Surrogate-model predictions

Calculations on a pair made of a fluorine-on-oxygen substitution and an arsenic-on-oxygen substitution (FO–AsO) in theta-aluminum(III) oxide with estimated HSE06 (remark: shallow levels aren't counted) yield a (3+/4+) defect level above the top of the valence band of 0.49 eV.
With ML-HSE06, we obtain for a pair made of a phosphorus-on-oxygen substitution and a boron-on-hafnium substitution (PO–BHf) in hafnium(IV) oxide (Pca2₁, orthorhombic) a complex binding energy (> 0 is attractive) for (B_Hf–P_O) (q = -4) formed from B_Hf (q = -3) + P_O (q = -1) of 0.66 eV.
With ML-predicted HSE06, we obtain for a pair made of a zinc-on-zirconium substitution and a hafnium-on-zirconium substitution (ZnZr–HfZr) in m-zirconium(IV) oxide (remark: shallow levels aren't counted) a (0/+) defect level above the top of the valence band of 0.54 eV.
Calculations on a pair made of a carbon vacancy and an indium-on-carbon substitution (VC–InC) in 4H-carborundum with ML-HSE06 (remark: shallow levels aren't counted) yield a (-/0) defect level above the top of the valence band of 2.1 eV.
With ML-HSE06, we obtain for a pair made of an yttrium-on-gallium substitution and a lithium-on-gallium substitution (YGa–LiGa) in β-gallium sesquioxide (C2/m, monoclinic) a complex binding energy (> 0 is attractive) for (Li_Ga–Y_Ga) (q = -1) formed from Li_Ga (q = -1) + Y_Ga (q = 0) of 0.33 eV.
With ML-estimated HSE06, we obtain for a pair made of a gallium vacancy and a chlorine-on-nitrogen substitution (VGa–ClN) in α-gallium mononitride a complex binding energy (> 0 is attractive) for (Cl_N–V_Ga) (q = 0) formed from Cl_N (q = +2) + V_Ga (q = -2) of 4.05 eV.
With surrogate HSE06, we obtain for a pair made of a chlorine interstitial and a boron-on-aluminum substitution (Clᵢ–B_Al) in wurtzite aluminium nitride (P6₃mc, hexagonal) a complex binding energy (> 0 is attractive) for neutral defects of 1.39 eV.